According to ML-r²SCAN, Ag2PaI7 [C2/c] has an electron effective mass along the c axis of 14.7 m_0.
At the ML-r²SCAN level, ordered Mg0.25Zn0.75S [C2, No. 5] shows an electron effective mass along the c axis of 0.226 m_0.
At the ML-r²SCAN level, EuSc2O(BO3)2 [R32, No. 155] shows an electron effective mass along the c axis of 0.78 m_0.
At the ML-r2SCAN+rVV10 level, Rb3Cu3As2 [R-3m, No. 166] shows an electron effective mass along the c axis of 0.63 m_0.
According to ML-r²SCAN, SnBrF3 [Pnma] has an electron effective mass along the c axis of 0.52 m_0.
At the ML-r²SCAN level, BaCaZr2O6 [Imm2, No. 44] shows an electron effective mass along the c axis of 0.78 m_0.
According to ML-r2SCAN+rVV10, ordered MgSe0.5S0.5 [Pna21, No. 33] has an electron effective mass along the c axis of 0.250 m_0.
According to ML-r2SCAN+rVV10, PF5 [P212121, No. 19] has an electron effective mass along the c axis of 0.77 m_0.
At the ML-r2SCAN+rVV10 level, SrAlSb [P3m1] shows an electron effective mass along the c axis of 0.50 m_0.
According to ML-r2SCAN+rVV10, Rb3Ca2MgCl9 [P-3m1, No. 164] has an electron effective mass along the c axis of 0.46 m_0.
According to ML-r2SCAN+rVV10, MgZn2HgSe4 [Pna21, No. 33] has an electron effective mass along the c axis of 0.146 m_0.
At the ML-r²SCAN level, Ge(CO3)2 [P4/nnc, No. 126] shows an electron effective mass along the c axis of 0.74 m_0.
At the ML-r²SCAN level, KCoRhF6 [P-31c, No. 163] shows an electron effective mass along the c axis of 35 m_0.
According to ML-r²SCAN, CaLaNaSe3 [C2/m, No. 12] has an electron effective mass along the c axis of 0.58 m_0.
At the ML-r²SCAN level, LuNbO4 [I41/a] shows an electron effective mass along the c axis of 11.4 m_0.
According to ML-r2SCAN+rVV10, Ag2MoO4 [Pnnm, No. 58] has an electron effective mass along the c axis of 1.07 m_0.
According to ML-r²SCAN, Li3BaHoO4 [C2/m, No. 12] has an electron effective mass along the c axis of 1.15 m_0.
According to ML-r2SCAN+rVV10, Cs2MgCdBr6 [P-3m1] has an electron effective mass along the c axis of 0.58 m_0.
According to ML-r2SCAN+rVV10, FrAgPaS3 [Cmcm] has an electron effective mass along the c axis of 10.4 m_0.
At the ML-r2SCAN+U level, MgMnTi2O6 [P21, No. 4] shows an electron effective mass along the c axis of 9.6 m_0.
According to ML-r2SCAN+rVV10, Ag3SbSe3 [R-3, No. 148] has an electron effective mass along the c axis of 0.50 m_0.
At the ML-r2SCAN+rVV10 level, CsKCaMgI3Cl3 [R3] shows an electron effective mass along the c axis of 0.48 m_0.
At the ML-r²SCAN level, ZnBeS2 [Pna21, No. 33] shows an electron effective mass along the c axis of 0.59 m_0.
At the ML-r2SCAN+rVV10 level, CsH2SeI [Pmma] shows an electron effective mass along the c axis of 0.42 m_0.
According to ML-r2SCAN+rVV10, Ba2CaGe2Se7 [P21/m, No. 11] has an electron effective mass along the c axis of 0.74 m_0.
According to ML-r²SCAN, BiCu2O2(AsO4) [Pnma, No. 62] has an electron effective mass along the c axis of 9.3 m_0.
At the ML-r2SCAN+rVV10 level, RbLiThCl6 [P-31c] shows an electron effective mass along the c axis of 48 m_0.
According to ML-r²SCAN, K2Ga2O(BO3)2 [P321, No. 150] has an electron effective mass along the c axis of 0.50 m_0.
According to ML-r²SCAN, Ba3Ca3Y2ZrO11 [R-3, No. 148] has an electron effective mass along the c axis of 1.00 m_0.
At the ML-r2SCAN+U level, Ca2LuFe3O8 [Pmc21, No. 26] shows an electron effective mass along the c axis of 8.3 m_0.
At the ML-r²SCAN level, RbIF6 [R-3, No. 148] shows an electron effective mass along the c axis of 3.1 m_0.
According to ML-r2SCAN+rVV10, Rb2AgSbCl6 [P21/c, No. 14] has an electron effective mass along the c axis of 0.44 m_0.